Properties predicted by machine learning for possibly hypothetical materials

Sr₃SiAgAs₃O₁₃ (P2/c, #13) was studied in ML-DFT-r2SCAN, where its E_form equals -2.2 eV per atom.
Within ML-DFT-r2SCAN, Ti8V21Cr3C5N35 (C2/m) is found to have an E_form of -1.2 eV per atom.
Within ML-r2SCAN+U, InCr₂W₂O₃F₉ (R32, #155) is found to have an E_form of -2.5 eV per atom.
BaLaPd4Si4 (P4/mmm) was studied in ML-DFT-r2SCAN, where its E_form equals -0.8 eV per atom.